KNbO3/Sr0.5Ca0.5Sn0.25Ti0.75O3 on LaScO3(001)
functional: an ML model of a dielectric-dependent hybrid with spin–orbit coupling
remark: this method failed a lab check
hole barrier from the first layer into the second: 0.2 eV

ScCu5Ge2 [P4/mmm, tetragonal]
functional: ML-r²SCAN
plasma frequency: 5.2 eV